Neural-network predictions for possibly hypothetical materials.

interface of sodium niobate with calcium metagermanate, strained to La0.5Bi0.5GaO3 (001)
functional: an ML model of a dielectric-dependent hybrid + SOC
remark: this method failed a lab check
conduction band step from the first layer to the second layer: 0.38 eV

TiGe3O8 (P2_1/c, No. 14), (10-1) slab
functional: ML-r²SCAN
surface energy σ: 1.16 J m⁻²

PHF4 (tetrafluorophosphorane) (P2_1/c, No. 14), (001) slab, from the bulk band edges
functional: ML-HSE
IP: 10.04 eV

La3Ce5Ti8N16 (P-6m2, No. 187)
functional: ML-r²SCAN
predicted band-gap energy: 0.00 eV

Cr4GeS7 (Cm, No. 8), (010) slab, from the bulk band edges
functional: ML-HSE
IP: 5.89 eV

AlGaSb2 (001) covered by RhSn
functional: ML-r²SCAN
energy per unit interface area: 0.48 J m⁻²

ordered Ca0.125Sr0.875O (Cm, No. 8), neutral missing Ca atom, μ_Ca at the Ca-rich limit
functional: ML-r²SCAN
formation energy E_f: 8.72 eV

lead zirconate (100) [Pbam] on a tungsten diselenide (0001) [P6_3/mmc] substrate
functional: ML-r2SCAN+rVV10 with HSE06 band edges
valence band step from the substrate to the film: -0.28 eV

Nb6NiIn (Pm-3, No. 200)
functional: ML-r2SCAN, from the Fermi surface
mean intraband plasma frequency: 3.25 eV

Ho5PdBi2 (Pnma, No. 62), (201) slab
functional: ML-r2SCAN+rVV10
surface energy σ: 1.15 J m⁻²

indium phosphide (110) [F-43m]/NbRuSb (110) [F-43m]
functional: ML-r2SCAN+rVV10
remark: this method failed a lab check
work of separation W_sep: 2.30 J m⁻²

Re3Pt on amorphous SiO2
functional: ML-r²SCAN
remark: a learned potential made the glass
unrelaxed work of separation: 0.85 J m⁻²

MgIrPdSn (F-43m)
functional: ML-r²SCAN
compression modulus: 157 GPa

InTa2F11 (Ibam, No. 72)
functional: ML-HSE
predicted band-gap energy: 4.16 eV

interface of CdSSe (Se fraction 0.125) with indium arsenide, strained to InAs (110)
functional: ML-HSE06 + SOC
remark: this method failed a lab check
conduction band step from the first layer to the second layer: -0.28 eV

Ni4Zn3In (I4/mmm, No. 139)
functional: ML-r²SCAN
heat of formation: -0.18 eV per atom

phosphorus in rhodium at 500 K
functional: ML-r²SCAN
intergranular segregation free energy: -1.50 eV

CoWO3(SeO4) (Pmmn)
functional: ML-r2SCAN+U
G-modulus: 35.8 GPa

NbInCo3SiC (P6_3/mmc, No. 194)
functional: ML-GGA-PBEsol
predicted band-gap energy: 0.00 eV

PdMnF4 (Cmmm)
functional: ML-r2SCAN+U
heat of formation: -2.21 eV per atom

AgMg2InSe4 (I-42m, No. 121), Mg antisite on the In site
functional: ML-r2SCAN+rVV10 with HSE06 band edges
remark: further charges may be stable
ε(1−/0) − Ev: 0.42 eV

MgBeS2 (I-42d, No. 122), Ni-on-Mg substitution
functional: ML-r2SCAN with HSE06 band edges
remark: further charges may be stable
ε(1−/0) − Ev: 2.87 eV

TiTa6Nb (Amm2, No. 38)
functional: ML-r²SCAN
compression modulus: 185 GPa

amorphous Ni48Zr52
functional: ML-r²SCAN
remark: a learned potential made the glass; the modulus is about 15% above a fully relaxed glass's
Young modulus: 85 GPa

crystalline HfN on amorphous ZrO2
functional: ML-r²SCAN
remark: a learned potential made the glass
unrelaxed work of separation: 3.24 J m⁻²

a-Ge5Si9Se57S29
functional: an ML model of a learned potential
mass density: 3.18 g/cm³

I-42d AgGaSe2(110) on F-43m GaP(100)
functional: ML-r2SCAN+rVV10 with HSE06 band edges
valence band step from the substrate to the film: -0.05 eV

a-As16Sb8Te76
functional: ML-r2SCAN+D3
remark: a learned potential made the glass
formation energy E_f: 0.10 eV per atom

InPS4 (I-4, No. 82), Zn-on-In substitution, in the growth environment that most promotes this defect
functional: ML-r2SCAN with HSE06 band edges
remark: further charges may be stable
E_form (EF at midgap): 0.12 eV

a-Ge17Sb12Te27Se44
functional: ML-r2SCAN+rVV10
remark: a learned potential made the glass
ΔEf: -0.10 eV per atom

a-Zr11Si51S38
functional: ML-r2SCAN+rVV10
remark: a learned potential made the glass
ΔEf: -0.43 eV per atom

Na2S (Fm-3m), (110) surface, from the bulk band edges
functional: ML-r2SCAN+rVV10
IP: 4.99 eV